compound & method & remark & mean coordination of the cations \\
\hline
non-crystalline 61GeO₂·29ZnO·10WO₃ & ML-r2SCAN+rVV10 & a learned potential made the glass & 4.35 \\
non-crystalline Zr₀.₆₄Si₀.₂Hf₀.₁₆O₀.₂₅₅N₁.₁₆₃ & ML-r2SCAN+rVV10 & a learned potential made the glass & 5.39 \\
non-crystalline 51.5Ga₂O₃·48.5SiO₂ & ML-r2SCAN+rVV10 & a learned potential made the glass & 4.32 \\
non-crystalline 62Ta₂O₅·33Bi₂O₃·5Ga₂O₃ & ML-r2SCAN+rVV10 & a learned potential made the glass & 5.66 \\
non-crystalline 57.9MgO·25.8Al₂O₃·16.4SiO₂ & ML-r2SCAN+rVV10 & a learned potential made the glass & 4.53 \\
non-crystalline 38HfO₂·34SiO₂·28TeO₂ & ML-r2SCAN+rVV10 & a learned potential made the glass & 4.76 \\
amorphous Al61Zr28Hf11 oxynitride with 29% N & ML-r2SCAN+rVV10 & a learned potential made the glass & 5.02 \\
amorphous In48Al26Zn26 oxide & ML-r2SCAN+rVV10 & a learned potential made the glass & 4.92 \\
amorphous Ti54B31Nb15 oxide & ML-r2SCAN+rVV10 & a learned potential made the glass & 4.84 \\
non-crystalline Al₀.₈₆Hf₀.₁₄O₁.₁₄₂N₀.₂₈₅ & ML-r2SCAN+rVV10 & a learned potential made the glass & 4.65 \\
amorphous Ta75Ge11Ti9Hf5 oxide & ML-r2SCAN+rVV10 & a learned potential made the glass & 5.50 \\
amorphous Al72La28 oxide & ML-r2SCAN+rVV10 & a learned potential made the glass & 5.13 \\